Estimates, from a fitted model

# ML-estimated band gap [eV]; ML-estimated formation enthalpy [eV/atom]
Gd2Ti2Se2O5, 1.2 -3.1
In2.4Fe3.6S7 (P21/m), 1.0 -0.63
Al1.2Ga0.8O3, 6.7 -3.0
In0.04Ga0.96AgSe2, 1.7 -0.52
CdAg2AsS4, 2.1 -0.30
Na0.92Cu0.08YbP2S6, 1.9 -1.0
ZnFe4BaO8, 2.2 -2.0
CeTl2S7F2, 1.8 -1.1